Q: What does an ML model of a dielectric-dependent hybrid+SOC give for the interface of Ca0.5Sr0.5TiO3 with CaTi0.5Hf0.5O3, coherently strained to (001)-oriented La0.5Y0.5ScO3 (remark: this method failed a lab check)?
A: The ΔEc (CaHf0.5Ti0.5O3 relative to Sr0.5Ca0.5TiO3) is 0.8 eV.

Q: What does an ML model of a dielectric-dependent hybrid+SOC give for the interface of β-Al0.5In0.25Ga1.25O3 with β-Ga1.5Al0.5O3, coherently strained to (010)-oriented β-Al0.5In0.25Ga1.25O3 (remark: this method failed a lab check)?
A: The ΔEc (β-Al0.5Ga1.5O3 relative to β-Al0.5In0.25Ga1.25O3) is 0.2 eV.

Q: What does an ML model of a dielectric-dependent hybrid+SOC give for the interface of β-Ga1.75Al0.25O3 with β-Al0.25In0.5Ga1.25O3, coherently strained to (001)-oriented β-In0.25Ga1.75O3 (remark: this method failed a lab check)?
A: The ΔEc (β-Al0.25In0.5Ga1.25O3 relative to β-Al0.25Ga1.75O3) is -0.3 eV.

Task: estimate the ML model of a dielectric-dependent hybrid+SOC result for the interface of KTaO3 with BaZrO3, coherently strained to (001)-oriented PrLuO3 (remark: this method failed a lab check).
Answer: ΔEc (BaZrO3 relative to KTaO3) 1.5 eV

Task: estimate the ML model of a dielectric-dependent hybrid+SOC result for the interface of KNbO3 with PbTiO3, coherently strained to (001)-oriented GdScO3 (remark: this method failed a lab check).
Answer: ΔEc (PbTiO3 relative to KNbO3) 0.5 eV

Q: What does an ML model of a dielectric-dependent hybrid+SOC give for the interface of Pb0.5Sr0.5HfO3 with SrHfO3, coherently strained to (001)-oriented KTa0.75Nb0.25O3 (remark: this method failed a lab check)?
A: The ΔEc (SrHfO3 relative to Sr0.5Pb0.5HfO3) is 1.3 eV.

Q: What does an ML model of a dielectric-dependent hybrid+SOC give for the interface of LaSc0.25Ga0.75O3 with NaNb0.5Ta0.5O3, coherently strained to (001)-oriented LaScO3 (remark: this method failed a lab check)?
A: The ΔEc (NaTa0.5Nb0.5O3 relative to LaGa0.75Sc0.25O3) is -2.6 eV.

Q: What does an ML model of a dielectric-dependent hybrid+SOC give for the interface of BiGaO3 with BaSn0.5Zr0.5O3, coherently strained to (001)-oriented PrScO3 (remark: this method failed a lab check)?
A: The ΔEc (BaZr0.5Sn0.5O3 relative to BiGaO3) is 2.4 eV.

Q: What does an ML model of a dielectric-dependent hybrid+SOC give for the interface of β-In0.5Al1.5O3 with β-Ga1.25Al0.75O3, coherently strained to (−201)-oriented β-AlGaO3 (remark: this method failed a lab check)?
A: The ΔEc (β-Al0.75Ga1.25O3 relative to β-Al1.5In0.5O3) is -0.3 eV.

Q: What does an ML model of a dielectric-dependent hybrid+SOC give for the interface of Ba0.5Sr0.5Sn0.5Ti0.5O3 with BaSn0.25Zr0.75O3, coherently strained to (001)-oriented AgPO3 (remark: this method failed a lab check)?
A: The ΔEc (BaZr0.75Sn0.25O3 relative to Ba0.5Sr0.5Sn0.5Ti0.5O3) is 0.5 eV.

Task: estimate the ML model of a dielectric-dependent hybrid+SOC result for the interface of KSb0.5Nb0.5O3 with SrGe0.75Hf0.25O3, coherently strained to (001)-oriented AgNbO3 (remark: this method failed a lab check).
Answer: ΔEc (SrHf0.25Ge0.75O3 relative to KNb0.5Sb0.5O3) 0.3 eV

Q: What does an ML model of a dielectric-dependent hybrid+SOC give for the interface of Sr0.5Ba0.5HfO3 with Bi0.5La0.5LuO3, coherently strained to (001)-oriented KNbO3 (remark: this method failed a lab check)?
A: The ΔEc (La0.5Bi0.5LuO3 relative to Ba0.5Sr0.5HfO3) is -0.6 eV.

Q: What does an ML model of a dielectric-dependent hybrid+SOC give for LaAl0.75Ga0.25O3/CaTiO3 on Ba0.5Sr0.5TiO3(001) (remark: this method failed a lab check)?
A: The ΔEc (CaTiO3 relative to LaAl0.75Ga0.25O3) is -1.8 eV.

Task: estimate the ML model of a dielectric-dependent hybrid+SOC result for the interface of NaSbO3 with NaTaO3, coherently strained to (001)-oriented NdGaO3 (remark: this method failed a lab check).
Answer: ΔEc (NaTaO3 relative to NaSbO3) 1.4 eV

Q: What does an ML model of a dielectric-dependent hybrid+SOC give for β-In0.25Ga1.75O3/β-Al0.5In0.5GaO3 on β-Al0.5Ga1.5O3(−201) (remark: this method failed a lab check)?
A: The ΔEc (β-Al0.5In0.5GaO3 relative to β-In0.25Ga1.75O3) is 0.1 eV.

Task: estimate the ML model of a dielectric-dependent hybrid+SOC result for the interface of BaSnO3 with KTaO3, coherently strained to (001)-oriented KTa0.5Nb0.5O3 (remark: this method failed a lab check).
Answer: ΔEc (KTaO3 relative to BaSnO3) 0.4 eV